Estimates for ideal, clean interfaces

With surrogate r2SCAN+rVV10, we obtain for tetragonal InGaP2(100) [zincblende (110)] on a cubic CdS(110) substrate a work of separation of 1.44 J/m².

Calculations on cubic Mg2Sn(111) on a hexagonal Al5C3N(0001) substrate with surrogate r2SCAN+rVV10 yield a work of separation of 0.64 J/m².

Calculations on cubic Mo3Ga(111) on a tetragonal PtS(100) substrate with surrogate r2SCAN+rVV10 (remark: this method failed a lab check: work of separation) yield a work of separation of 3.41 J/m².

Calculations on orthorhombic V2C(111) on a monoclinic HfO2(11-1) substrate with surrogate r2SCAN+rVV10 (remark: this method failed a lab check: work of separation) yield a work of separation of 2.77 J/m².

With surrogate r2SCAN+rVV10, we obtain for cubic CuBr(110) on a rhombohedral KBiS2(10-14) substrate a work of separation of 0.4 J/m².

With surrogate r2SCAN+rVV10, we obtain for tetragonal BaMoO4(001) on a cubic CsCl(100) substrate a work of separation of 0.57 J/m².

With surrogate r2SCAN+rVV10, we obtain for tetragonal KInTe2(211) on a tetragonal CaO2(001) substrate a work of separation of 0.32 J/m².

Calculations on orthorhombic Sb2Se3(100) on an orthorhombic SrSnO3(010) substrate with surrogate r2SCAN+rVV10 yield a work of separation of 0.65 J/m².

With surrogate r2SCAN+rVV10, we obtain for cubic Pd3Sn(111) on an orthorhombic Zn2PN3(100) substrate (remark: this method failed a lab check: work of separation) a work of separation of 1.43 J/m².

Calculations on hexagonal Os(0001) on a trigonal GaAsO4(0001) substrate with surrogate r2SCAN+rVV10 (remark: this method failed a lab check: work of separation) yield a work of separation of 1.84 J/m².

Calculations on tetragonal VNi3(001) on a cubic GaN(110) substrate with surrogate r2SCAN+rVV10 (remark: this method failed a lab check: work of separation) yield a work of separation of 3.29 J/m².

Calculations on the V-terminated V2AlC(0001)–Sr(001) interface with surrogate r2SCAN+rVV10 (remark: this method has passed no lab check, and failed one on pairs that react) yield a work of separation of 1.79 J/m².

Calculations on trigonal Sm2O2S(0001) on a cubic BAs(111)A substrate with surrogate r2SCAN+rVV10 yield a work of separation of 2.07 J/m².

Calculations on orthorhombic AlInN2(110) [wurtzite (10-10)] on a cubic NaCl(110) substrate with surrogate r2SCAN+rVV10 yield a work of separation of 1.18 J/m².

With surrogate r2SCAN+rVV10, we obtain for the Si-terminated CoSi(111)–AgMg(110) interface (remark: this method has passed no lab check, and failed one on pairs that react) a work of separation of 2.52 J/m².

With surrogate r2SCAN+rVV10, we obtain for cubic MgAg(110) on a cubic NbO(100) substrate a work of separation of 2.21 J/m².

With surrogate r2SCAN+rVV10, we obtain for orthorhombic CrB(021) on a hexagonal Co(0001) substrate a work of separation of 5.46 J/m².

Calculations on Fd-3m Ge(110) on Pm-3m CsPbF3(110) with surrogate r2SCAN+rVV10 yield a work of separation of 0.68 J/m².

Calculations on tetragonal TiAl3(101) on a cubic Ta(110) substrate with surrogate r2SCAN+rVV10 yield a work of separation of 3.8 J/m².

Calculations on Cmcm ScSi(111) on P42/mnm IrO2(110) with surrogate r2SCAN+rVV10 yield a work of separation of 3.82 J/m².

Calculations on Im-3m Na(100) on Fd-3m MgCu2(100) with surrogate r2SCAN+rVV10 yield a work of separation of 1.23 J/m².

Calculations on tetragonal Mn3Ga(001) on a cubic YH2(110) substrate with surrogate r2SCAN+rVV10 yield a work of separation of 1.99 J/m².

With surrogate r2SCAN+rVV10, we obtain for cubic Li(110) on an orthorhombic SrHfO3(001) substrate (remark: this method failed a lab check: work of separation) a work of separation of 1.13 J/m².

Calculations on hexagonal Pt2Ge(10-10) on a rhombohedral Mo3Te4(11-20) substrate with surrogate r2SCAN+rVV10 yield a work of separation of 1.28 J/m².

With surrogate r2SCAN+rVV10, we obtain for cubic LiZn(111) on a rhombohedral Bi3Se4(0001) substrate a work of separation of 1.18 J/m².

Calculations on cubic HfO2(111) on a cubic PbF2(111) substrate with surrogate r2SCAN+rVV10 yield a work of separation of 1.06 J/m².

Calculations on hexagonal Ta2AlC(0001) on a cubic GaAs(111)A substrate with surrogate r2SCAN+rVV10 (remark: this method failed a lab check: work of separation) yield a work of separation of 2.93 J/m².

Calculations on Pm-3m CsBr(110) on I41/amd HfSiO4(100) with surrogate r2SCAN+rVV10 yield a work of separation of 0.64 J/m².

With surrogate r2SCAN+rVV10, we obtain for monoclinic ZrTe3(10-1) on a TaN(10-10) [P-6m2] substrate a work of separation of 0.54 J/m².

Calculations on cubic Mo(100) on a hexagonal Ti3Al(0001) substrate with surrogate r2SCAN+rVV10 yield a work of separation of 4.58 J/m².

With surrogate r2SCAN+rVV10, we obtain for Pnma Co2Si(100) on Pnma TlF3(101) (remark: this method failed a lab check: work of separation) a work of separation of 3.25 J/m².

Calculations on tetragonal TlInSe2(100) on an InSe(0001) [P63/mmc] substrate with surrogate r2SCAN+rVV10 yield a work of separation of 0.22 J/m².